Surrogate-model predictions

Compound & Symmetry & Case & Functional & Remark & Result \\
\hline
monoclinic hafnium oxide & - & P–Ti complex (PO–TiHf) & surrogate HSE06 & shallow levels aren't counted & transition level ε(2−/1−) measured down from the CBM 1.37 eV \\
2H-aluminum nitride & - & H–Li complex (H$_{\mathrm{i}}$–Li$_{\mathrm{i}}$) & estimated HSE06 & shallow levels aren't counted & transition level ε(0/2+) measured down from the CBM 3.01 eV \\
zinc-blende GaAs & F-43m & F on As's site next to N on As's site & ML-HSE06 & shallow levels aren't counted & transition level ε(0/1+) measured down from the CBM 0.68 eV \\
4H-silicon carbide & No. 186 & Ag–Ga complex (AgC–GaSi) & surrogate HSE06 & shallow levels aren't counted & transition level ε(2−/1−) measured down from the CBM 1.04 eV \\
bixbyite In2O3 & Ia-3 & Be on In's site next to interstitial F & ML-predicted HSE06 & shallow levels aren't counted & transition level ε(2−/1−) measured down from the CBM 0.65 eV \\
cubic yttrium oxide & - & Sc–Co complex (Sc$_{\mathrm{Y}}$–Co$_{\mathrm{i}}$) & ML-HSE06 & shallow levels aren't counted & transition level ε(0/1+) measured down from the CBM 1.39 eV \\
2H-molybdenum disulfide & - & Ba–Li complex (BaMo–LiMo) & ML-HSE06 & shallow levels aren't counted & transition level ε(3−/2−) measured down from the CBM 0.1 eV \\
cubic Sc2O3 & Ia-3 & Ga on O's site next to Hf on Sc's site & ML-HSE06 & shallow levels aren't counted & transition level ε(2−/1−) measured down from the CBM 0.81 eV \\